Machine-learning estimates, not calculations

ML-estimated HSE06 gives Sr on Hf's site next to interstitial Ni in monoclinic HfO2 (P21/c) an E<sub>bind</sub> for Sr<sub>Hf</sub><sup>2-</sup> + Ni<sub>i</sub><sup>+</sup> -> (Sr<sub>Hf</sub>–Ni<sub>i</sub>)<sup>-</sup> (positive means attraction) of 0.88 eV.
ML-estimated HSE06 gives Ag<sub>Si</sub>-C<sub>i</sub> in elemental silicon (Si) an E<sub>bind</sub> for E<sub>F</sub> at the CBM (positive means attraction) of 1.45 eV.
ML-estimated HSE06 predicts that Co<sub>i</sub>-Li<sub>i</sub> in α-aluminium oxide has an E<sub>bind</sub> for neutral pair from neutral constituents (positive means attraction) of 2 eV.
ML-HSE06 predicts that P<sub>Ga</sub>-F<sub>i</sub> in gallium(III) nitride (GaN) has an E<sub>bind</sub> for P<sub>Ga</sub><sup>0</sup> + F<sub>i</sub><sup>-</sup> -> (P<sub>Ga</sub>–F<sub>i</sub>)<sup>-</sup> (positive means attraction) of 0.8 eV.
surrogate HSE06 gives Zn<sub>Zr</sub>-H<sub>i</sub> in monoclinic zirconium oxide an E<sub>bind</sub> for Zn<sub>Zr</sub><sup>0</sup> + H<sub>i</sub><sup>+</sup> -> (Zn<sub>Zr</sub>–H<sub>i</sub>)<sup>+</sup> (positive means attraction) of 0.66 eV.
surrogate HSE06 predicts that O<sub>P</sub>-Ta<sub>In</sub> in indium(III) phosphide (InP) has an E<sub>bind</sub> for O<sub>P</sub><sup>+</sup> + Ta<sub>In</sub><sup>+</sup> -> (O<sub>P</sub>–Ta<sub>In</sub>)<sup>2+</sup> (positive means attraction) of 0.09 eV.
estimated HSE06 predicts that Cl<sub>As</sub>-Re<sub>Al</sub> in aluminium arsenide (AlAs) has an E<sub>bind</sub> for E<sub>F</sub> at midgap (positive means attraction) of 0.74 eV.
surrogate HSE06 gives Cu<sub>La</sub>-F<sub>O</sub> in rhombohedral lanthanum aluminum oxide an E<sub>bind</sub> for Cu<sub>La</sub><sup>+</sup> + F<sub>O</sub><sup>+</sup> -> (Cu<sub>La</sub>–F<sub>O</sub>)<sup>2+</sup> (positive means attraction) of 0.26 eV.
ML-estimated HSE06 gives Sb on Si's site next to interstitial F in zinc-blende SiGe (F-43m) (an ordered alloy) an E<sub>bind</sub> for E<sub>F</sub> at the CBM (positive means attraction) of 0.41 eV.
ML-predicted HSE06 predicts that Y<sub>In</sub>-V<sub>In</sub> in bixbyite indium sesquioxide (Ia-3) has an E<sub>bind</sub> for Y<sub>In</sub><sup>0</sup> + V<sub>In</sub><sup>2+</sup> -> (Y<sub>In</sub>–V<sub>In</sub>)<sup>2+</sup> (positive means attraction) of 0.37 eV.
ML-HSE06 gives Si on O's site next to Zr on Ti's site in anatase TiO2 (I41/amd) an E<sub>bind</sub> for Si<sub>O</sub><sup>2+</sup> + Zr<sub>Ti</sub><sup>0</sup> -> (Si<sub>O</sub>–Zr<sub>Ti</sub>)<sup>2+</sup> (positive means attraction) of 0 eV.
ML-predicted HSE06 predicts that a vacancy of Zn next to interstitial N in wurtzite ZnO (P63mc) has an E<sub>bind</sub> for E<sub>F</sub> at midgap (positive means attraction) of 3.11 eV.
ML-predicted HSE06 predicts that Sc<sub>Ga</sub>-H<sub>i</sub> in gallium(III) arsenide (GaAs) has an E<sub>bind</sub> for neutral pair from neutral constituents (positive means attraction) of 0.25 eV.
ML-HSE06 predicts that In on Si's site next to interstitial C in beta-Si3N4 (P63/m) has an E<sub>bind</sub> for E<sub>F</sub> at the CBM (positive means attraction) of -0.83 eV.
ML-predicted HSE06 predicts that Zn on B's site next to interstitial Cu in h-BN (P63/mmc) has an E<sub>bind</sub> for Zn<sub>B</sub><sup>-</sup> + Cu<sub>i</sub><sup>+</sup> -> (Zn<sub>B</sub>–Cu<sub>i</sub>)<sup>0</sup> (positive means attraction) of 1.9 eV.
estimated HSE06 gives Mg on Si's site next to Si on C's site in 4H-SiC (P63mc) an E<sub>bind</sub> for Mg<sub>Si</sub><sup>+</sup> + Si<sub>C</sub><sup>+</sup> -> (Mg<sub>Si</sub>–Si<sub>C</sub>)<sup>2+</sup> (positive means attraction) of 2.65 eV.
ML-predicted HSE06 gives Ta<sub>Zn</sub>-H<sub>i</sub> in indium gallium zinc oxide (InGaZnO<sub>4</sub>) (P2/m) (ordered alloy structure) an E<sub>bind</sub> for Ta<sub>Zn</sub><sup>2+</sup> + H<sub>i</sub><sup>+</sup> -> (Ta<sub>Zn</sub>–H<sub>i</sub>)<sup>3+</sup> (positive means attraction) of -0.5 eV.
ML-estimated HSE06 predicts that S on O's site next to a vacancy of N in Si2N2O (Cmc21) has an E<sub>bind</sub> for S<sub>O</sub><sup>0</sup> + V<sub>N</sub><sup>0</sup> -> (S<sub>O</sub>–V<sub>N</sub>)<sup>0</sup> (positive means attraction) of 0.72 eV.
ML-estimated HSE06 gives a vacancy of Si next to interstitial Cu in alpha-quartz SiO2 (P3221) an E<sub>bind</sub> for neutral pair from neutral constituents (positive means attraction) of 6.6 eV.
ML-estimated HSE06 gives Hf on Zn's site next to N on Te's site in ZnTe (F-43m) an E<sub>bind</sub> for neutral pair from neutral constituents (positive means attraction) of 2.19 eV.
estimated HSE06 predicts that Zn on Hf's site next to a vacancy of Hf in HfSiO4 (I41/amd) has an E<sub>bind</sub> for neutral pair from neutral constituents (positive means attraction) of 1.32 eV.
ML-estimated HSE06 gives Ag<sub>Ge</sub>-Mo<sub>Ge</sub> in argutite (germanium oxide) an E<sub>bind</sub> for Ag<sub>Ge</sub><sup>0</sup> + Mo<sub>Ge</sub><sup>2+</sup> -> (Ag<sub>Ge</sub>–Mo<sub>Ge</sub>)<sup>2+</sup> (positive means attraction) of 0.6 eV.
ML-estimated HSE06 predicts that Al<sub>La</sub>-C<sub>O</sub> in hexagonal lanthanum(III) oxide (P-3m1) has an E<sub>bind</sub> for neutral pair from neutral constituents (positive means attraction) of 1 eV.
ML-HSE06 gives P<sub>Ge</sub>-Mn<sub>i</sub> in germanium (Ge) an E<sub>bind</sub> for P<sub>Ge</sub><sup>+</sup> + Mn<sub>i</sub><sup>0</sup> -> (P<sub>Ge</sub>–Mn<sub>i</sub>)<sup>+</sup> (positive means attraction) of 0.16 eV.